Approximate values from a learned model for possibly hypothetical materials (not first-principles results):

| crystal | space group | theory | predicted band gap [eV] |
|---|---|---|---|
| Y4ScSe7 | No. 8 | ML-HSE06 | 0.00 |